Wherever a method is named below, the value is a machine-learned estimate of what it would give, not a calculation or measurement. Some random noise has been added.

Next is a single H interstitial bound to a vacancy with four Al on neighbouring lattice sites in diamond cubic Si (Fd-3m) (remark: all defects neutral), where ML-HSE06 puts the interstitial-to-cluster binding energy at 1.6 eV.
The ML-r2SCAN+rVV10 functional places the work of separation after relaxation for the copper(001)/vanadium nitride (110) interface with C at 1/3 monolayer coverage (remark: this method has passed no lab check, and failed one on pairs that react) at 2.75 J/m².
At the ML-r2SCAN+rVV10 level, the interfacial work of separation (both surfaces relaxed, impurity retained by the one that binds it more strongly) for strontium molybdate(IV) (110) covered first with an amount of O equivalent to 3/4 ML and then with palladium(001) (remark: this method has passed no lab check, and failed one on pairs that react) is 2.1 J/m².
Modelling vanadium in an interstitial position complexed with a substitutional Sn dopant in silicon-I with ML-HSE06, one finds that the complex binding energy (neutral defects, positive means attraction) is 0.33 eV.
